These calculated values have been blurred a little, so none is exact.

For the interfacial work of separation of P-1 In4Sn3O12(001) on P-3m1 BaMg2Sb2(0001), approximate r2SCAN+rVV10 yields about 2.00 J m-2.
The approximate r2SCAN+rVV10 value of the interfacial work of separation for a film of Ag(111) on Mo-terminated MoB2(0001) (rhombohedral MoB2 type) is 3.61 J m-2.
For the interfacial work of separation of a film of rhombohedral Al2O3(0001) on hexagonal MoTe2(0001), approximate r2SCAN+rVV10 yields about 0.1 J m-2.
The approximate r2SCAN+rVV10 prediction for the interfacial work of separation of P42/mmc PtS(110) on Fd-3m CoCr2O4(111) is 1.45 J m-2.
Note on a film of cubic InSb(110) on pyrochlore La2Zr2O7(110): interfacial work of separation with approximate r2SCAN+rVV10 is 0.24 J m-2.
Next is a film of Mo(110) on IrSi(011) (MnP type) (remark: this method failed its lab check), where approximate r2SCAN+rVV10 puts the interfacial work of separation at about 4.05 J m-2.
With exchange and correlation described by approximate r2SCAN+rVV10, the interfacial work of separation for R-3m BaTiF6(01-12) on F-43m CdSe(110) is about 0.60 J m-2.
For a film of tetragonal FePd(100) on tetragonal HfO2(100) (remark: this method failed a lab check: work of separation), we find the approximate r2SCAN+rVV10 interfacial work of separation to be 2.25 J m-2.
The table lists the approximate r2SCAN+rVV10 interfacial work of separation for a film of orthorhombic Gd3GaO6(110) on orthorhombic GdAlO3(001) as 2.54 J m-2.
The approximate r2SCAN+rVV10 result for the interfacial work of separation of a film of monoclinic SrBi2O4(100) on orthorhombic Si2CN4(100) is 0.6 J m-2.
Q: What is the approximate r2SCAN+rVV10 interfacial work of separation for a film of cubic HfN(100) on cubic CsCl(110) (remark: this method failed a lab check: work of separation)? A: about 0.40 J m-2.
Entry for Pnnm InS(010) on P21/c Ba3P14(10-1): approximate r2SCAN+rVV10 interfacial work of separation = about 0.8 J m-2.
Next is a film of cubic Ti2C(100) on cubic YPo(100), where approximate r2SCAN+rVV10 puts the interfacial work of separation at 1.40 J m-2.
Approximate r2SCAN+rVV10 predicts the interfacial work of separation for a film of tetragonal TiAl3(001) on orthorhombic BaSiN2(010) (remark: this method failed a lab check: work of separation) to be about 0.30 J m-2.
